La4AlIn16Si (P4/mmm), (103) surface | ML-r2SCAN | adsorption energy of F by r2SCAN -1.9 eV
SrCaSi2O6 (Pmc21) | ML-r2SCAN | electronic permittivity 2.9
LaDyO2Cl2 (P4mm) | ML-r2SCAN, quasi-harmonic to first order | mean linear thermal expansion at 300 K by r2SCAN 14 10⁻⁶/K
Pnnm RuSb2(110) on I4mm BaSrTi2O6(110) [perovskite (100)] | ML-r2SCAN+rVV10 with HSE06 band edges | valence offset (film less substrate) 2.4 eV
amorphous Al–Mg–Ge–O (28.3 at.% Al, 9 at.% Mg, 3.7 at.% Ge and 58.9 at.% O) | ML-r2SCAN+rVV10 (remark: a learned potential made the glass) | density 3.3 g/cm³
ScBaTe3 (C2/m, #12), point defect Pb_{Te} | ML-HSE06 (remark: further charges may be stable) | transition level above valence band (0/-1) 0.8 eV
C5H13NO (P21/c, #14) | ML-r2SCAN | shear modulus 6 GPa
Zn2SnSe4 (I-4), Al on Zn's site | ML-HSE06 (remark: further charges may be stable) | transition level above valence band (+1/0) 1.7 eV
amorphous Hf–Pb–O (20.3 at.% Hf, 19.5 at.% Pb and 60.2 at.% O) | ML-r2SCAN with HSE06's shift (remark: a learned potential made the glass; this method failed a lab check) | predicted Tauc gap 3.2 eV
bilayer MnCoTe4 | ML-r2SCAN+rVV10 (remark: this method failed a lab check) | work of separation 0.51 J/m²
CuHf2GeSi3 (Cmcm, #63) | ML-r2SCAN | bulk modulus 139 GPa
tetragonal Zr3Te(100) on a face-centered cubic Au(111) substrate | ML-r2SCAN+rVV10 (remark: this method failed a lab check) | work of separation 3.1 J/m²
rhombohedral perovskite PrAlO3(01-12) on a hexagonal Al5C3N(0001) substrate | ML-r2SCAN+rVV10 (remark: this method failed a lab check) | work of separation 1.4 J/m²
C5H6N2S (C2/c, #15), point defect H_{N} | ML-DD-RSH-CAM (remark: further charges may be stable) | transition level above valence band (0/-1) 4.0 eV
CuGeTe2 (P21/c), (021) surface | ML-r2SCAN+rVV10 | surface energy 0.3 J/m²
YRh/GaAs(001) interface | ML-r2SCAN with HSE06 band edges (remark: this method failed a lab check) | electron barrier 0.3 eV
Al5Zr2Sr5GeB16 (R3, #146) | ML-r2SCAN | formation energy -0.4 eV per atom
Ca6Cu6BiSbP4 (P1) | ML-r2SCAN | predicted band gap 0.1 eV
AlGaSr2Se5 (Cmc21, #36), point defect Pm_{Sr} | ML-DD-RSH-CAM (remark: further charges may be stable; 4f levels left out) | transition level above valence band (+1/0) 2.7 eV
Zn4Al6O13 (I-43m), (110) surface, from the bulk band edges | ML-HSE06 | ionization energy 8.5 eV
NaAg2PO4 (I-42m) | ML-HSE06 | electronic permittivity 3.2
HgRb2Se2 (I4/mmm, #139) | ML-HSE06 | electronic permittivity 3.6
lithium iron(III) pyrophosphate (C2, #5) | ML-r2SCAN+U and HSE06 | electronic permittivity 3.1
NbP homobilayer | ML-r2SCAN+rVV10 (remark: this method failed a lab check) | work of separation 0.43 J/m²